Machine-learning estimates, not calculations

monoclinic HfO2, single Cu atom replacing Hf directly beside the Nb-on-Hf substitution | estimated HSE06 (remark: shallow levels aren't counted) | 0/-1 thermodynamic level (from VBM): 1.71 eV